Surrogate-model predictions

1. diamond, germanium at a carbon site paired with sodium on the carbon site: ML-estimated HSE06 (remark: shallow levels aren't counted) E_C − ε(-1/-2) 0.45 eV
2. wurtzite GaN [P63mc], Cl on N's site next to interstitial Ga: surrogate HSE06 (remark: shallow levels aren't counted) +5/+3 level below the conduction band minimum 1.85 eV